Properties predicted by machine learning

Calculations on Si-B-C-N glass (19 at.% B, 9 at.% C and 8 at.% N, balance Si, 2.080 g/cm3) with ML-r²SCAN+rVV10 (remark: a learned potential made the glass) yield a formation energy per atom of 0.23 eV per atom.
With ML-r²SCAN, we obtain for glassy Al0.78Ta0.16K0.06 (remark: a learned potential made the glass) a formation energy per atom of 0.05 eV per atom.
With ML-r²SCAN+rVV10, we obtain for amorphous Fe58H22Hf12N8 at 2.795 g/cm³ (remark: a learned potential made the glass) a formation energy per atom of 0.15 eV per atom.
Calculations on Te0.59Sb0.35Sn0.06 glass with ML-r²SCAN+rVV10 (remark: a learned potential made the glass) yield a formation energy per atom of -0.01 eV per atom.
Calculations on Se0.43Ge0.29As0.28 glass with ML-r²SCAN+rVV10 (remark: a learned potential made the glass) yield a formation energy per atom of -0.08 eV per atom.
Calculations on amorphous Pb52Zn48 oxide with ML-r²SCAN+rVV10 (remark: a learned potential made the glass) yield a formation energy per atom of -1.38 eV per atom.
Calculations on In0.4Si0.39Sn0.21O1.8 glass with ML-r²SCAN+rVV10 (remark: a learned potential made the glass) yield a formation energy per atom of -2.24 eV per atom.
With ML-r²SCAN, we obtain for amorphous Fe77B19Sc4 (remark: a learned potential made the glass) a formation energy per atom of 0.02 eV per atom.
Calculations on glassy Zr0.55Ti0.45 with ML-r²SCAN (remark: a learned potential made the glass) yield a formation energy per atom of 0.15 eV per atom.
With ML-r²SCAN, we obtain for Si0.75Ti0.15B0.1 glass (remark: a learned potential made the glass) a formation energy per atom of 0.11 eV per atom.
With ML-r²SCAN+rVV10, we obtain for aluminum magnesium hafnium oxynitride glass (Mg/(Al+Mg+Hf) = 0.3, Hf/(Al+Mg+Hf) = 0.26, N/(N+O) = 0.5) (remark: a learned potential made the glass) a formation energy per atom of -2.28 eV per atom.
Calculations on Si0.48Zn0.38Zr0.14O1.62 glass with ML-r²SCAN+rVV10 (remark: a learned potential made the glass) yield a formation energy per atom of -2.65 eV per atom.
Calculations on phosphorus boron oxynitride glass (B/(P+B) = 0.1, N/(N+O) = 0.16) with ML-r²SCAN+rVV10 (remark: a learned potential made the glass) yield a formation energy per atom of -2.10 eV per atom.
Calculations on titanium aluminum oxynitride glass (Al/(Ti+Al) = 0.36, N/(N+O) = 0.49) with ML-r²SCAN+rVV10 (remark: a learned potential made the glass) yield a formation energy per atom of -2.36 eV per atom.
With ML-r²SCAN+rVV10, we obtain for C0.59B0.28N0.13 glass (2.236 g/cm3) (remark: a learned potential made the glass) a formation energy per atom of 0.15 eV per atom.
Calculations on glassy Nb0.56B0.35Ta0.09 with ML-r²SCAN (remark: a learned potential made the glass) yield a formation energy per atom of -0.25 eV per atom.
Calculations on Ti0.52B0.48 glass (1.477 g/cm3) with ML-r²SCAN+rVV10 (remark: a learned potential made the glass) yield a formation energy per atom of -0.40 eV per atom.
With ML-r²SCAN+rVV10, we obtain for glassy Hf0.74Ga0.23Sb0.03 (remark: a learned potential made the glass) a formation energy per atom of -0.18 eV per atom.
Calculations on glassy Ni0.7Nb0.19Si0.11 with ML-r²SCAN (remark: a learned potential made the glass) yield a formation energy per atom of -0.22 eV per atom.
Calculations on Zr0.55Al0.38Hf0.07O1.81 glass with ML-r²SCAN+rVV10 (remark: a learned potential made the glass) yield a formation energy per atom of -3.52 eV per atom.
With ML-r²SCAN+rVV10, we obtain for amorphous Si84Ti12B4 oxide (remark: a learned potential made the glass) a formation energy per atom of -2.99 eV per atom.
Calculations on amorphous Sb40S44Te16 with ML-r²SCAN+rVV10 (remark: a learned potential made the glass) yield a formation energy per atom of -0.15 eV per atom.
Calculations on Te0.64Se0.23As0.13 glass with ML-r²SCAN+rVV10 (remark: a learned potential made the glass) yield a formation energy per atom of 0.10 eV per atom.
Calculations on glassy Co0.92P0.05Ni0.03 with ML-r²SCAN (remark: a learned potential made the glass) yield a formation energy per atom of 0.06 eV per atom.